Machine-learning estimates, not calculations

Ti2N(110) on top of MoP(10-11)
functional: ML-estimated r2SCAN+rVV10
work per unit area to separate the interface into two free surfaces: 4.44 J/m2

IrSi(011) on top of SrSiO3(11-1)
functional: ML-estimated r2SCAN+rVV10
remark: this method failed a lab check: work of separation
work per unit area to separate the interface into two free surfaces: 0.88 J/m2